Formula  Space group  Theory  Elastic tensor component C13 [GPa]
tetragonal Sr4Ca6Mg2Sb2P5N  I-4  ML-r2SCAN+rVV10  26
monoclinic Co6Ta5Pd  C2/m  ML-DFT (r2SCAN)  154
tetragonal Nb3FeIr2  P4/mmm  ML-DFT (r2SCAN)  190
tetragonal Sc4Ta4GaPd5Rh5Au  P4/mmm  ML-DFT (r2SCAN)  153
tetragonal VFe2Pt3  P4/mmm  ML-DFT (r2SCAN)  159
hexagonal Fe6Zr2Sn  P-62m  ML-DFT (r2SCAN)  101
C12H12Dy2B2O16  P-1  ML-r2SCAN+rVV10  26
orthorhombic Ni3Mg4Si4  Immm  ML-DFT (r2SCAN)  69
monoclinic LaY5As4Pd2  Pm  ML-DFT (r2SCAN)  53
monoclinic BaTaAl28TeRh  Cm  ML-DFT (r2SCAN)  54
hexagonal Ca3PdPt2Sn3  P-62m  ML-DFT (r2SCAN)  64
AgMn2PS4  I-42m  ML-DFT (r2SCAN)  53
tetragonal SrMnSi  P4/nmm  ML-DFT (r2SCAN)  24
tetragonal IrZn2Bi  I-42d  ML-r2SCAN+rVV10  87
La2PdCu2  C2/m  ML-DFT (r2SCAN)  49
monoclinic Mg8RhZn2  C2/m  ML-DFT (r2SCAN)  30
tetragonal Sc2GdPd  P4/mmm  ML-DFT (r2SCAN)  48
tetragonal YAg4  I4/m  ML-DFT (r2SCAN)  79
rhombohedral Ba2SrAu7B2  R-3m  ML-DFT (r2SCAN)  53
orthorhombic VIr5B2  Immm  ML-DFT (r2SCAN)  225
rhombohedral Tb5YN4  R-3m  ML-DFT (r2SCAN)  39
trigonal Ca3Al3SbGe2O14  P321  ML-DFT (r2SCAN)  75
tetragonal dihafnium nitride (Hf2N)  I4_1/amd  ML-DFT (r2SCAN)  118
orthorhombic Nb5Ni  Cmmm  ML-DFT (r2SCAN)  142
tetragonal Mn2FeAgC  P4/mmm  ML-DFT (r2SCAN)  68
orthorhombic SbIn2Te3  Immm  ML-r2SCAN+rVV10  32
tetragonal Ba2Cu3InGa4  P-4m2  ML-DFT (r2SCAN)  48
Sr(OH)Cl  P63mc  ML-DFT (r2SCAN)  24
orthorhombic ordered Ba0.2Sr0.8O  Immm  ML-r2SCAN+rVV10  56
Cr3Fe15Co20Sn6Ir4  Immm  ML-DFT (r2SCAN)  131
hexagonal TaNi5Al4  P6_3/mmc  ML-DFT (r2SCAN)  113
Pt8GaSi2  C2/m  ML-DFT (r2SCAN)  173